Surrogate-model predictions

Formula, Method, Remark, Ideal work of separation [J/m^2]
GaGeTe(0001) [R-3m] covered by AgInSe2(101) [I-42d], estimated r2SCAN+rVV10, -, 0.2
MgSe(100) [Fm-3m] covered by Pt2Si(100) [I4/mmm], estimated r2SCAN+rVV10, this method failed a lab check: work of separation, 0.9
Pm-3m TmAu(100) on P42/mnm MoO2(001), estimated r2SCAN+rVV10, -, 3.6
PbBr2(001) [Pnma] covered by InSe(0001) [R3m], estimated r2SCAN+rVV10, -, 0.2
BaAu2P4(001) [Fddd] covered by CoSi2(111) [Fm-3m], estimated r2SCAN+rVV10, this method failed a lab check: work of separation, 1.9
MoSi2(101)–Pb(001) interface, estimated r2SCAN+rVV10, "this method has passed no lab check, and failed one on pairs that react", 1.4
OsAl2(001) [I4/mmm] covered by Ti3SiC2(0001) [P6_3/mmc], estimated r2SCAN+rVV10, this method failed a lab check: work of separation, 3.7
R-3c Ni3C(10-14) on Cmcm BaPd(010), estimated r2SCAN+rVV10, -, 2
TaS2(0001) [P6_3/mmc] covered by MoN(10-10) [P6_3mc], estimated r2SCAN+rVV10, -, 1.3
Li(100) [Im-3m] covered by BaPd(010) [Cmcm], estimated r2SCAN+rVV10, -, 0.7
LaMg(110) [Pm-3m] covered by LaRh2(100) [Fd-3m], estimated r2SCAN+rVV10, -, 2.8
ThSe(100) [Fm-3m] covered by ZrNi3(10-10) [P6_3/mmc], estimated r2SCAN+rVV10, -, 2.6